ML estimates for real and hypothetical materials:

Within ML-HSE, melt-quenched amorphous Si–Sr–Al–O (19.7 at.% Si, 16.5 at.% Sr, 3.1 at.% Al and 60.6 at.% O) (remark: a learned potential made the glass) is found to have an estimated E_g (with band tails) of 5.34 eV.
melt-quenched amorphous Mg–Si–Y–O (31.9 at.% Mg, 7.2 at.% Si, 5.8 at.% Y and 55.1 at.% O) was studied in ML-HSE (remark: a learned potential made the glass), where its estimated E_g (with band tails) equals 4.85 eV.
Within ML-r2SCAN+D3, melt-quenched amorphous GeTeS (atomic ratio Ge:Te:S = 34:11:55) (remark: a learned potential made the glass) is found to have an estimated E_g excluding tail states of 1.82 eV.
Within ML-HSE, melt-quenched amorphous Si–La–Ti–O–N (21.2 at.% Si, 13.2 at.% La, 2.2 at.% Ti, 57.1 at.% O and 6.3 at.% N) (remark: a learned potential made the glass) is found to have an estimated E_g (with band tails) of 4.35 eV.
Within ML-r²SCAN, melt-quenched amorphous Si–Ta–O–N (32.1 at.% Si, 3.6 at.% Ta, 47 at.% O and 17.4 at.% N) (remark: a learned potential made the glass) is found to have an estimated E_g (with band tails) of 2.58 eV.
Within ML-HSE, amorphous Ge75Y13Ta12 oxynitride with 14% N (remark: a learned potential made the glass) is found to have an estimated E_g (with band tails) of 3.98 eV.
melt-quenched amorphous SbSe (atomic ratio Sb:Se = 14:86) was studied in ML-HSE (remark: a learned potential made the glass), where its estimated E_g excluding tail states equals 1.72 eV.
amorphous S93Ta7 oxide was studied in ML-HSE (remark: a learned potential made the glass), where its estimated E_g (with band tails) equals 4.98 eV.
Within ML-HSE, melt-quenched amorphous GeSb (atomic ratio Ge:Sb = 28:72) (remark: a learned potential made the glass) is found to have an estimated E_g excluding tail states of 1.25 eV.
melt-quenched amorphous Al–Si–Sc–O–N (19 at.% Al, 17.1 at.% Si, 1.9 at.% Sc, 54.5 at.% O and 7.4 at.% N) was studied in ML-r²SCAN (remark: a learned potential made the glass), where its estimated E_g (with band tails) equals 3.63 eV.
melt-quenched amorphous Si–Ta–O–N (29 at.% Si, 4.7 at.% Ta, 59 at.% O and 7.3 at.% N) was studied in ML-HSE (remark: a learned potential made the glass), where its estimated E_g (with band tails) equals 3.99 eV.
Within ML-r²SCAN, amorphous Si50Mg42Ti8 oxynitride with 11% N (remark: a learned potential made the glass) is found to have an estimated E_g (with band tails) of 2.75 eV.
Within ML-HSE, melt-quenched amorphous Mg–Ti–Si–O (23 at.% Mg, 11.9 at.% Ti, 6.1 at.% Si and 59 at.% O) (remark: a learned potential made the glass) is found to have an estimated E_g (with band tails) of 4.50 eV.
melt-quenched amorphous Sr–Si–Al–Zr–O (16.3 at.% Sr, 12 at.% Si, 6.4 at.% Al, 5.2 at.% Zr and 60.2 at.% O) was studied in ML-HSE (remark: a learned potential made the glass), where its estimated E_g (with band tails) equals 5.27 eV.
melt-quenched amorphous Si–Sr–O–N (28.8 at.% Si, 11.8 at.% Sr, 39.2 at.% O and 20.2 at.% N) was studied in ML-r²SCAN (remark: a learned potential made the glass), where its estimated E_g (with band tails) equals 3.34 eV.
amorphous Ge22Si7Se58Te13 was studied in ML-HSE (remark: a learned potential made the glass), where its estimated E_g excluding tail states equals 2.10 eV.
Within ML-HSE, melt-quenched amorphous Si–Y–Al–O (23.9 at.% Si, 7.7 at.% Y, 3.5 at.% Al and 64.8 at.% O) (remark: a learned potential made the glass) is found to have an estimated E_g (with band tails) of 5.87 eV.
melt-quenched amorphous GaSiS (atomic ratio Ga:Si:S = 9:32:59) was studied in ML-r2SCAN+D3 (remark: a learned potential made the glass), where its estimated E_g excluding tail states equals 2.52 eV.
Within ML-HSE, amorphous Se43Al38Sr19 oxide (remark: a learned potential made the glass) is found to have an estimated E_g (with band tails) of 4.70 eV.
Within ML-r2SCAN+D3, melt-quenched amorphous AsSbS (atomic ratio As:Sb:S = 8:25:67) (remark: a learned potential made the glass) is found to have an estimated E_g excluding tail states of 1.63 eV.
Within ML-HSE, amorphous Si90Ta10 oxynitride with 17% N (remark: a learned potential made the glass) is found to have an estimated E_g (with band tails) of 3.84 eV.
melt-quenched amorphous GeAsSbTe (atomic ratio Ge:As:Sb:Te = 16:16:21:47) was studied in ML-HSE (remark: a learned potential made the glass), where its estimated E_g excluding tail states equals 1.29 eV.
Within ML-HSE, amorphous Ga19S52Se29 (remark: a learned potential made the glass) is found to have an estimated E_g excluding tail states of 1.96 eV.
amorphous Al48Ta44Si8 oxide was studied in ML-HSE (remark: a learned potential made the glass), where its estimated E_g (with band tails) equals 4.89 eV.
melt-quenched amorphous Ge–Mg–O (31 at.% Ge, 3.4 at.% Mg and 65.5 at.% O) was studied in ML-r²SCAN (remark: a learned potential made the glass), where its estimated E_g (with band tails) equals 3.50 eV.
amorphous As19Si19Ga9Se53 was studied in ML-r2SCAN+D3 (remark: a learned potential made the glass), where its estimated E_g excluding tail states equals 1.90 eV.
Within ML-r2SCAN+D3, melt-quenched amorphous AsTe₃ (remark: a learned potential made the glass) is found to have an estimated E_g excluding tail states of 0.90 eV.
melt-quenched amorphous Sc–Sr–Si–O (16.6 at.% Sc, 13.4 at.% Sr, 10.5 at.% Si and 59.4 at.% O) was studied in ML-r²SCAN (remark: a learned potential made the glass), where its estimated E_g (with band tails) equals 4.17 eV.
Within ML-r²SCAN, amorphous Y58Ta21Sb21 oxide (remark: a learned potential made the glass) is found to have an estimated E_g (with band tails) of 3.74 eV.
melt-quenched amorphous SiAsTeSe (atomic ratio Si:As:Te:Se = 10:20:25:45) was studied in ML-HSE (remark: a learned potential made the glass), where its estimated E_g excluding tail states equals 1.94 eV.
Within ML-r²SCAN, amorphous Al83Si17 oxide (remark: a learned potential made the glass) is found to have an estimated E_g (with band tails) of 4.26 eV.
Within ML-r²SCAN, melt-quenched amorphous Al–Si–La–O (20.8 at.% Al, 11 at.% Si, 6 at.% La and 62.2 at.% O) (remark: a learned potential made the glass) is found to have an estimated E_g (with band tails) of 4.27 eV.